# Machine-learning estimates for materials that may not exist (not first-principles results)

crystal & functional & mass per unit volume [g/cm3] \\
\hline
amorphous As92Y8 oxide & an ML model of a learned potential & 3.65 \\
amorphous Ge42Te18Se40 & an ML model of a learned potential & 4.74 \\